Machine-learning estimates, not calculations

Within ML-predicted HSE06 hybrid DFT, the complex formed by the nickel interstitial and magnesium substituting for zirconium in monoclinic zirconia (remark: shallow levels aren't counted) is found to have a transition level above valence band (+1/0) of 1.32 eV.
The complex formed by cadmium substituting for zirconium and aluminum substituting for hafnium in HZO in Pc (ordered alloy) was studied in ML-estimated HSE06 hybrid DFT, where its binding energy (positive if they attract) (Fermi level at the host's own trapped hole's level) equals 0.94 eV.
Within ML-estimated HSE06 hybrid DFT, interstitial Li next to interstitial Mn in wurtzite GaN in P63mc (remark: shallow levels aren't counted) is found to have a transition level above valence band (+1/0) of 3.18 eV.
Migration of the arsenic interstitial in monoclinic hafnium oxide (net charge +5) was studied in estimated r2SCAN meta-GGA, where its migration barrier equals 2.87 eV.
Within ML-r2SCAN meta-GGA, Ru migration by the interstitial mechanism in Y3Al5O12 in Ia-3d (garnet, charge +2) is found to have a migration barrier of 1.3 eV.
Within ML-predicted HSE06 hybrid DFT, the complex formed by the sodium interstitial and phosphorus substituting for indium in CuAu-I ordered As2GaIn (ordered alloy) is found to have a binding energy (positive if they attract) (Fermi level at the valence band's top) of -0.58 eV.
The complex formed by phosphorus substituting for nitrogen and magnesium substituting for aluminum in aluminum nitride was studied in estimated HSE06 hybrid DFT, where its binding energy (positive if they attract) (Mg_Al(0) + P_N(+1) → Mg_Al–P_N(+1)) equals 1.42 eV.
Within ML-HSE06 hybrid DFT, the complex formed by an oxygen antisite on the copper site and niobium substituting for copper in cuprite cuprous oxide is found to have a binding energy (positive if they attract) (Nb_Cu(+1) + O_Cu(-1) → Nb_Cu–O_Cu(0)) of 1.36 eV.